Q: What does ML-r2SCAN give for TlTiO2 in Cmmm?
A: The bulk modulus B0 is 75 GPa.

Q: What does ML-PBEsol give for La₆Ge₂TeAs₉ in P6̄2m?
A: The bulk modulus B0 is 70 GPa.

Q: What does ML-r2SCAN+rVV10 give for Ca2ScGaTe5 in Cmc21?
A: The bulk modulus B0 is 36.9 GPa.

Task: estimate the ML-r2SCAN result for K₃PtIn₃O₈ in R3̄m.
Answer: bulk modulus B0 93 GPa

Q: What does ML-r2SCAN give for CaLaZn2N2 in P-4m2?
A: The bulk modulus B0 is 92 GPa.

Q: What does ML-r2SCAN+rVV10 give for disilicon tritelluride (Si₂Te₃) in C2?
A: The bulk modulus B0 is 13.8 GPa.

Task: estimate the ML-r2SCAN+rVV10 result for Na2CrVSe4 in P2/m.
Answer: bulk modulus B0 54 GPa

Task: estimate the ML-PBEsol result for Nb₁₄MoIr in P4/mmm.
Answer: bulk modulus B0 203 GPa

Q: What does ML-r2SCAN give for K₂Be(SO₄)₂·2H₂O in P2₁/c?
A: The bulk modulus B0 is 28.5 GPa.

Q: What does ML-r2SCAN give for Ca₂Sc₇AlSi₃ in I4̄m2?
A: The bulk modulus B0 is 63 GPa.

Task: estimate the ML-r2SCAN result for Ti₆Ir₅Pt in C2/m.
Answer: bulk modulus B0 236 GPa

Q: What does ML-r2SCAN+U give for Ca7Cu4Ti6O21 in P-1?
A: The bulk modulus B0 is 133 GPa.

Q: What does ML-r2SCAN+rVV10 give for ScVO₃(OH)₂ in P1̄?
A: The bulk modulus B0 is 74 GPa.

Q: What does ML-r2SCAN give for Ni₂ScNbO₆ in R32?
A: The bulk modulus B0 is 187 GPa.

Task: estimate the ML-r2SCAN result for TiRuPd₆ in P4/mmm.
Answer: bulk modulus B0 198 GPa

Q: What does ML-r2SCAN give for Ba5Al5Ge in P-6m2?
A: The bulk modulus B0 is 32.4 GPa.

Q: What does ML-r2SCAN give for Ba6Gd2Te3O18 in P-3?
A: The bulk modulus B0 is 106 GPa.

Q: What does ML-r2SCAN give for Na₂TiO₃ in R3m?
A: The bulk modulus B0 is 89 GPa.

Task: estimate the ML-PBEsol result for Ag₂MnS₃ in Cc.
Answer: bulk modulus B0 63 GPa

Task: estimate the ML-r2SCAN result for Cd₂TiO₄ in I4/mmm.
Answer: bulk modulus B0 173 GPa

Task: estimate the ML-r2SCAN result for Sr₂Y₂OsCO₂N₂ in R3m.
Answer: bulk modulus B0 138 GPa

Q: What does ML-r2SCAN give for Y₃GeN in Cmcm?
A: The bulk modulus B0 is 92 GPa.

Task: estimate the ML-r2SCAN+rVV10 result for ZnTcP₈O₈ in P4̄2m.
Answer: bulk modulus B0 28.4 GPa

Q: What does ML-r2SCAN give for TaZr₂TiPt₄ in P1?
A: The bulk modulus B0 is 200 GPa.

Q: What does ML-r2SCAN+U give for Ac₂FeYO₆ in P4/nbm?
A: The bulk modulus B0 is 147 GPa.

Task: estimate the ML-r2SCAN result for Li2CuAsPN3 in I-4.
Answer: bulk modulus B0 117 GPa

Task: estimate the ML-r2SCAN result for LaPd2CuTe in P4/nmm.
Answer: bulk modulus B0 97 GPa

Task: estimate the ML-r2SCAN+rVV10 result for Pt₂Bi₃Se in P3̄m1.
Answer: bulk modulus B0 59 GPa

Q: What does ML-r2SCAN give for V₃Mo₅ in Cmmm?
A: The bulk modulus B0 is 246 GPa.

Task: estimate the ML-r2SCAN result for CaLaIn2 in I4/mmm.
Answer: bulk modulus B0 43.5 GPa

Task: estimate the ML-r2SCAN result for SrBeF4 in P21/c.
Answer: bulk modulus B0 62 GPa

Task: estimate the ML-r2SCAN+U result for FeV(BO₃)₂ in P312.
Answer: bulk modulus B0 200 GPa